# Values estimated by a neural network for materials that may not exist (not first-principles results)

| Formula | Theory | Remark | Result |
|---|---|---|---|
| non-crystalline Ga–As–Se (21 at.% Ga, 57 at.% As and 22 at.% Se) | ML-r²SCAN+rVV10 | a learned potential made the glass | formation energy -0.17 eV/atom |
| CrTl on amorphous HfSiO4 with 4.5 O/nm² between them | ML-DFT (r2SCAN) | a learned potential made the glass; this method failed a lab check | effective work function 4.70 eV |
| Fe(110) deposited on Al-terminated 211 MAX-structured Ti2AlN(0001) | ML-r²SCAN+rVV10 | this method failed a lab check | work of separation 3.97 J/m² |
| C2/m BiS2(110) covered by Fm-3m Cu(110) | ML-r²SCAN+rVV10 with HSE06 band edges | this method failed a lab check | electron barrier 0.41 eV |